Surrogate-model predictions

ML-estimated r2SCAN+rVV10 gives a film of Pt2Ge (10-10) (P-62m) on ytterbium disilicide (11-21) (P6/mmm) an ideal work of separation of 3.2 J/m2.